Machine-learning estimates, not calculations

| compound | functional | remark | W_sep [J m-2] |
|---|---|---|---|
| P-3m1 Sc2C(0001) on I4/mmm SrGa4(103) | surrogate r2SCAN+rVV10 | - | 2.24 |
| Pnnm PtO2(110) on Fm-3m Ar(111) | surrogate r2SCAN+rVV10 | - | 0.18 |
| Mo2GaC(0001)/TaSb2(001) junction | surrogate r2SCAN+rVV10 | - | 4.45 |
| Rh(111) on Cu2O(111) (cuprite structure) | surrogate r2SCAN+rVV10 | this method failed a lab check: a work of adhesion's change between two substrates | 2.31 |
| Sr3P2O8(0001)/K2HgO2(001) junction | surrogate r2SCAN+rVV10 | - | 0.6 |
| P63/mmc Cd(10-10) on P42/mnm MoO2(100) | surrogate r2SCAN+rVV10 | - | 0.8 |
| Ag3Sn(001)/Cu2ZnSiS4(110) junction | surrogate r2SCAN+rVV10 | this method failed a lab check: work of separation | 0.52 |
| Ta2N(0001)/bcc W(111) junction | surrogate r2SCAN+rVV10 | - | 5.42 |
| Ta2C(01-11)/Ti2AlN(0001) junction | surrogate r2SCAN+rVV10 | - | 4.48 |
| Cr3C(001)/HoRh(111) junction | surrogate r2SCAN+rVV10 | - | 4.04 |
| CoGe(001)/InAs(110) junction | surrogate r2SCAN+rVV10 | this method failed a lab check: work of separation | 1.9 |
| LiPb(11-20)/rhombohedral BaTiO3(11-20) junction | surrogate r2SCAN+rVV10 | this method failed a lab check: work of separation | 0.82 |